Estimates from a network trained on simulations for real and hypothetical materials (not first-principles results):

We ran ML-r2SCAN meta-GGA on Hf2Ag4Sn3Ge [P-4m2, No. 115] and found that its reflectivity at 633 nm is 58.7 %.
When ReAl3 [P42/mnm, No. 136] is calculated with ML-r2SCAN meta-GGA, the reflectivity at 633 nm is 37.7 %.
When NdRu4Ge12 [Im-3] is calculated with ML-r2SCAN meta-GGA, the reflectivity at 633 nm is 47.4 %.
We ran ML-r2SCAN meta-GGA on Cu2Ni4Au5 [Pnma] and found that its reflectivity at 633 nm is 63.8 %.
When SrRhSb [P63/mmc] is calculated with ML-r2SCAN+rVV10, the reflectivity at 633 nm is 50.0 %.
We ran ML-r2SCAN meta-GGA on LaCaRhCu [Amm2, No. 38] and found that its reflectivity at 633 nm is 53.0 %.
When SnTaNi6 [P-6m2, No. 187] is calculated with ML-r2SCAN meta-GGA, the reflectivity at 633 nm is 59.1 %.
When Ca4Y3Ga [Pmm2, No. 25] is calculated with ML-r2SCAN meta-GGA, the reflectivity at 633 nm is 59.8 %.
We ran ML-r2SCAN meta-GGA on Zr4Tl3Co8 [Cmcm, No. 63] and found that its reflectivity at 633 nm is 55.8 %.
When Zr2ZnCo2Se5 [C2/m, No. 12] is calculated with ML-r2SCAN meta-GGA, the reflectivity at 633 nm is 37.9 %.
When Zr5Al2Si2 [Cmce, No. 64] is calculated with ML-r2SCAN meta-GGA, the reflectivity at 633 nm is 49.9 %.
We ran ML-r2SCAN meta-GGA on Y3Zr3CuPt2 [P-62m, No. 189] and found that its reflectivity at 633 nm is 56.6 %.